ML estimates for real and hypothetical materials

[ML-r2SCAN+rVV10] rhombohedral LiPaBi₂S₆ [R3, No. 146]: in-plane (ab) electron effective mass = 16.9 m_0
[ML-r2SCAN+rVV10] tetragonal ScOI [P4/nmm, No. 129]: in-plane (ab) electron effective mass = 2.18 m_0
[ML-r²SCAN] YRuF6 [P-4m2]: in-plane (ab) electron effective mass = 15.8 m_0
[ML-r2SCAN+rVV10] tetragonal MgAlInSe₃S [I-42d, No. 122]: in-plane (ab) electron effective mass = 0.233 m_0
[ML-r²SCAN] BaCd7O8 [P3m1]: in-plane (ab) electron effective mass = 0.146 m_0
[ML-r²SCAN] rhombohedral NaSr₃TaO₆ [R-3c, No. 167]: in-plane (ab) electron effective mass = 1.60 m_0
[ML-r2SCAN+U] hexagonal CaNiO₃ [P6₃mc, No. 186]: in-plane (ab) electron effective mass = 3.8 m_0
[ML-r2SCAN+rVV10] Cd2TeS [P3m1]: in-plane (ab) electron effective mass = 0.131 m_0
[ML-r2SCAN+rVV10] K8Si3SnPb4S16 [I-42m]: in-plane (ab) electron effective mass = 1.42 m_0
[ML-r²SCAN] trigonal RaGa₂Si₂O₈ [P-3c1, No. 165]: in-plane (ab) electron effective mass = 0.44 m_0
[ML-r²SCAN] Sr2MgH6 [P-3m1]: in-plane (ab) electron effective mass = 0.57 m_0
[ML-r²SCAN] tetragonal CsAlC₄N₄ [I4₁/a, No. 88]: in-plane (ab) electron effective mass = 7.1 m_0
[ML-r2SCAN+rVV10] tetragonal Fr₂CdBr₂Cl₂ [I4/mmm, No. 139]: in-plane (ab) electron effective mass = 0.39 m_0
[ML-r2SCAN+rVV10] tetragonal Cs₂SnIF₃ [I4mm, No. 107]: in-plane (ab) electron effective mass = 0.43 m_0
[ML-r2SCAN+U] rhombohedral SrCrF₆ [R-3, No. 148]: in-plane (ab) electron effective mass = 13.2 m_0
[ML-r²SCAN] rhombohedral Ge₃(PO₄)F₃ [R3, No. 146]: in-plane (ab) electron effective mass = 1.97 m_0
[ML-r2SCAN+rVV10] tetragonal MgGaAt₅ [P4/ncc, No. 130]: in-plane (ab) electron effective mass = 0.32 m_0
[ML-r2SCAN+rVV10] tetragonal AgGaGeSe₄ [I-4, No. 82]: in-plane (ab) electron effective mass = 0.218 m_0
[ML-r²SCAN] Sr3Al3NbSi2O14 [P321]: in-plane (ab) electron effective mass = 10.8 m_0
[ML-r²SCAN] trigonal LiKIrF₆ [P-31c, No. 163]: in-plane (ab) electron effective mass = 33 m_0
[ML-r²SCAN] rhombohedral Rb₂PtU₃O₁₂ [R-3m, No. 166]: in-plane (ab) electron effective mass = 12.6 m_0
[ML-r2SCAN+U] tetragonal TlF₃ [I4/mcm, No. 140]: in-plane (ab) electron effective mass = 0.43 m_0
[ML-r2SCAN+U] scheelite GdAsO₄: in-plane (ab) electron effective mass = 0.62 m_0
[ML-r²SCAN] tetragonal FeBi₂O₄Cl [P4/mmm, No. 123]: in-plane (ab) electron effective mass = 0.56 m_0
[ML-r²SCAN] trigonal BaBiGaO₆ [P-31c, No. 163]: in-plane (ab) electron effective mass = 0.86 m_0
[ML-r2SCAN+rVV10] rhombohedral Na₂AgBiBr₆ [R3, No. 146]: in-plane (ab) electron effective mass = 0.74 m_0
[ML-r2SCAN+U+rVV10] rhombohedral ordered Sr₀.₅Ca₀.₅MgBr₄ [R-3m, No. 166]: in-plane (ab) electron effective mass = 0.35 m_0
[ML-r²SCAN] hexagonal ordered NaGd₃Hf₀.₅Ti₀.₅S₇ [P6₃, No. 173]: in-plane (ab) electron effective mass = 12.2 m_0
[ML-r²SCAN] trigonal CuRuF₆ [P-31c, No. 163]: in-plane (ab) electron effective mass = 7.4 m_0
[ML-r²SCAN] tetragonal LaY₂Ag₃S₆ [P-42₁m, No. 113]: in-plane (ab) electron effective mass = 0.57 m_0
[ML-r²SCAN] Ba4ZrO6 [R-3c]: in-plane (ab) electron effective mass = 2.80 m_0
[ML-r²SCAN] rhombohedral Sr₆CdHf(BO₃)₆ [R-3, No. 148]: in-plane (ab) electron effective mass = 0.64 m_0